Approximate values: calculated results with some random noise added.

[approximate DFT-r2SCAN] The ΔE relative to the closest pair (lowest found, q = 0, d = 4.28 Å) for a Hf<sub>In</sub>-N<sub>O</sub> pair in c-indium oxide is 0.2 eV.
Approximate DFT-HSE06 puts the binding energy of the complex (positive if bound) for E<sub>F</sub> = E<sub>v</sub> + E<sub>g</sub>/2 for N on O's site next to Sn on In's site in bixbyite In2O3 (Ia-3) at -0.72 eV.
In this work, the n-type Schottky barrier height for Pm-3m Ni3Ge(100) on P4/nmm PrOCl(001) (remark: this method failed a lab check: a barrier's change between two metals on one substrate; 4f levels left out) at the approximate r²SCAN+rVV10 with HSE06 band edges level is 2.37 eV.
Note that the approximate DFT-r2SCAN migration barrier within the (0 0 1) plane for H migration by the interstitial mechanism in SnO (P4/nmm, tetragonal, charge +1) is 0.16 eV.
